Learned estimates of DFT results for possibly hypothetical materials:

compound & symmetry & system & theory & result \\
\hline
OPb$_5$S$_4$ & I4, tetragonal & (130)-oriented surface & ML-r2SCAN+rVV10 & ionization energy 4.55 eV \\
Ni$_2$TaZn & P2/m, monoclinic & (111)-oriented surface & ML-r2SCAN meta-GGA & work function 4.63 eV \\
AcNbO$_6$Zr & P$\bar{3}$1c, trigonal & (2$\bar{1}$$\bar{1}$4)-oriented surface & ML-r2SCAN meta-GGA & ionization energy 6.72 eV \\
Ra7Mg4Cd7Ga6Te27 & R3 & neutral Te vacancy, Te-rich & ML-r2SCAN+rVV10 & defect formation energy 1.93 eV \\